Machine-learning estimates, not calculations

Crystal	Space group	Case	Method	Result
silicon	-	nearest-neighbour configuration of a single Si vacancy and the Al-on-Si substitution	ML-estimated HSE06	binding energy evaluated at mid-gap 1.2 eV
hexagonal GaN	-	As atom occupying a N site next to a Mn interstitial	ML-HSE06	stabilization energy of the pair in As_N(0) + Mn_i(+3) → As_N–Mn_i(+3) 0.42 eV
sapphire (Al2O3)	-	vacancy on the oxygen site beside a cadmium atom occupying an aluminum site	ML-HSE06	energy released by the reaction Cd_Al(0) + v_O(+2) → Cd_Al–v_O(+2) 0.93 eV
β-Ga2O3	-	nearest-neighbour configuration of P occupying one O site and one Be atom in place of a host Ga atom	estimated HSE06	fixed-charge binding energy (q = +4) 3.37 eV
4H-SiC	-	Ga_Si-Pd_Si complex	ML-HSE06	energy released by the reaction Ga_Si(-1) + Pd_Si(-1) → Ga_Si–Pd_Si(-2) -0.41 eV
tungstenite (WS2)	P63/mmc	Ga_W substitution next to Nb replacing a W atom	estimated HSE06	binding energy (positive if they attract) (Fermi level at mid-gap) -0.74 eV
wurtzite AlN	P63mc	Fe_Al-Mg_Al pair	ML-estimated HSE06	binding energy (positive if they attract) (Fe_Al(-1) + Mg_Al(-1) → Fe_Al–Mg_Al(-2)) -0.5 eV
polar orthorhombic HfO2	-	lanthanum atom occupying a hafnium site beside a Ca_Hf substitution	ML-estimated HSE06	binding energy (positive if they attract) (Ca_Hf(0) + La_Hf(0) → Ca_Hf–La_Hf(0)) 0.65 eV
germanium	-	F on Ge's site next to P on Ge's site	estimated HSE06	energy lowering upon pairing, F_Ge(+1) + P_Ge(+1) → F_Ge–P_Ge(+2) 0.77 eV
rutile SnO2	-	P on O's site next to Sb on Sn's site	ML-predicted HSE06	binding energy (positive if they attract) (between neutral defects) 1.38 eV
bixbyite In2O3	Ia-3	Sn substituting for In in the first coordination shell of the As-on-In substitution	ML-HSE06	binding energy when E_F lies at mid-gap -0.56 eV
zinc-blende GaAs	F-43m	complex of substitutional W on the Ga sublattice and an extra, interstitial Li atom	surrogate HSE06	binding energy (positive if they attract) (Fermi level at mid-gap) -0.14 eV
HfZrO4	Pc	Al substituting for Hf paired with Se on the O site, an ordered alloy	ML-predicted HSE06	energy released by the reaction Al_Hf(+1) + Se_O(+4) → Al_Hf–Se_O(+5) 3.94 eV
hafnon, HfSiO4	-	Ga_Si-Si_Hf pair	ML-estimated HSE06	defect-pair binding energy for Ga_Si(-1) + Si_Hf(-2) → Ga_Si–Si_Hf(-3) -0.15 eV